Within ML-r2SCAN+rVV10, P63/mmc YCuO2(11-20) on C2/m Ga2O3(100) (remark: this method failed a lab check) is found to have a work of separation of 1.06 J/m². RbF(100)/Y2O3(110) was studied in ML-r2SCAN+rVV10 (remark: this method failed a lab check), where its work of separation equals 0.79 J/m². Within ML-r2SCAN+rVV10, ThOS(001)/Si(110), coincidence cell 2 (remark: this method failed a lab check) is found to have a work of separation of 1.03 J/m². C2/m Nb2Se(100) on R-3m NaInSe2(10-11) was studied in ML-r2SCAN+rVV10 (remark: this method failed a lab check), where its work of separation equals 1.00 J/m². Within ML-r2SCAN+rVV10, Pmmn CrSBr(001) on Pnma SrGd2O4(001) (remark: this method failed a lab check) is found to have a work of separation of 0.35 J/m². Within ML-r2SCAN+rVV10, YN(100)/Gd2Ti2O7(100) (remark: this method failed a lab check) is found to have a work of separation of 1.19 J/m². CaSnF6(01-12)/MgAg(110) was studied in ML-r2SCAN+rVV10 (remark: this method failed a lab check), where its work of separation equals 1.28 J/m². Within ML-r2SCAN+rVV10, P2/c MgWO4(010) on Fm-3m Rb2PtCl6(100) (remark: this method failed a lab check) is found to have a work of separation of 0.28 J/m². LiI(100)/Ni3P(100), coincidence cell 2 was studied in ML-r2SCAN+rVV10 (remark: this method failed a lab check), where its work of separation equals 0.92 J/m². Within ML-r2SCAN+rVV10, Zn2PN3(100)/ScTaO4(010) (remark: this method failed a lab check) is found to have a work of separation of 1.95 J/m². HfSi(210)/Tl2MoO6(100) [Pca21] was studied in ML-r2SCAN+rVV10 (remark: this method failed a lab check), where its work of separation equals 3.34 J/m². Ni3B(001)/AgAlSe2(103) was studied in ML-r2SCAN+rVV10 (remark: this method failed a lab check), where its work of separation equals 2.13 J/m². Within ML-r2SCAN+rVV10, tetragonal PbTiO3(100)/LiTaO3(11-20) (remark: this method failed a lab check) is found to have a work of separation of 2.01 J/m². Within ML-r2SCAN+rVV10, cubic La2O3(110)/RbNdS2(0001) (remark: this method failed a lab check) is found to have a work of separation of 0.61 J/m². Within ML-r2SCAN+rVV10, MgAl2O4(110)/CoSi2(111) (remark: this method failed a lab check) is found to have a work of separation of 1.65 J/m². TiRe(111)/InSe(0001) [P-6m2] was studied in ML-r2SCAN+rVV10 (remark: this method failed a lab check), where its work of separation equals 2.09 J/m².